Approximate values: calculated results with some random noise added.

Turning to Hf in Al at 650 K, the approximate r²SCAN segregation energy at the deepest site amounts to -0.75 eV.
The approximate HSE result for the migration barrier (within the (0 0 1) plane) of Ge_i migration in SnO (P4/nmm, tetragonal, net charge 0) is 0.40 eV.
For the migration barrier (along [0 0 1]) for He_i migration in GeO2 (P3_121, α-quartz, net charge 0), the approximate HSE value is about 0.32 eV.
For P4/mbm Mo3B2(100) on P42/mnm MnF2(101) (remark: this method failed a lab check: a barrier's change between two metals on one substrate), approximate r2SCAN+rVV10 with HSE06 band edges gives the electron barrier as 2.5 eV.
According to approximate r²SCAN, the lowest energy found relative to the nearest pair (charge +2, 4.37 Å apart) for the S-Ti pair (S_N–Ti_Al) in wurtzite AlN equals -0.20 eV.
Using approximate HSE, we find that the segregation energy (from the interior of GaAs) for P in place of As at the interface of Al0.5Ga0.5As on GaAs(001) (1.56×10¹⁴ per cm²) is about -0.1 eV.
The approximate r2SCAN+rVV10 with HSE06 band edges data give the conduction offset (film less substrate) for R3m InSe(0001) on Pnma SrV2O6(001) as about -0.26 eV.
At the approximate HSE level, the binding energy (positive if they attract) (between neutral defects) for the Al-In pair (Al_Ga–In_Ga) in β-Ga2O3 (C2/m) is about -0.10 eV.
Here the hole barrier from the lower sheet into the upper for the HfS3/BiOI vdW heterojunction (remark: this method failed a lab check: barrier for holes) is given by approximate r2SCAN+rVV10 with HSE06 band edges as about -0.4 eV.
In approximate HSE, the migration barrier (along [1 0 0]) associated with C_i migration in ZrSiO4 (I4_1/amd, zircon-type, doubly negative) is 1.7 eV.
Density functional theory with approximate r2SCAN+rVV10 with HSE06 band edges puts the conduction offset (film less substrate) for Cu2MgSiSe4(010) (Pmn2_1) with a Si(111) (Fd-3m) overlayer at about 0.0 eV.
The approximate HSE06+SOC value of the hole barrier from the first layer into the second for ZnSe0.9375Te0.0625/Ge on Ge(110) is -1.4 eV.
Applied to VRh3(100) (Pm-3m)/ZrO2(001) (P4_2/nmc) (remark: this method failed a lab check: a barrier's change between two metals on one substrate), approximate r2SCAN+rVV10 with HSE06 band edges gives the hole barrier as 3.6 eV.
